Within ML-r²SCAN with spin–orbit coupling, Ca3PdAs2 (Pnma) is found to have a spin-splitting coefficient α_CB of 0.0000 eV Å.
tetragonal Li3InO3 (P-42m) was studied in ML-r²SCAN+rVV10, where its E(VB) − E(VB−1) equals 0.004 eV.
triclinic Tl2In6GaSiTe11As (P-1) was studied in ML-r²SCAN+rVV10, where its longitudinal wave velocity equals 2.55 km/s.
Within ML-r²SCAN, orthorhombic Al4GaO (Cmcm) is found to have an E_coh per atom of 3.97 eV/atom.
Within ML-r²SCAN, Co3SiH (Pm-3m) is found to have a volume per atom of 9.03 Å³ per atom.
Within ML-r²SCAN, Mn6Ga8Ge3PRu2 (I-42d) is found to have a total density of states (TDOS) at E_F of 0.332 per eV per atom.
Within ML-r²SCAN+rVV10, orthorhombic Ag2MgSnTe4 (Pmn21) (for T = 300 K) is found to have a lattice thermal diffusivity of 0.73 mm²/s.
monoclinic Tl2ZnBr4 (P21) was studied in ML-r²SCAN shifted to the HSE06 gap with spin–orbit coupling, where its direct-transition absorption onset at α = 1 × 10⁴ cm⁻¹ equals 3.88 eV.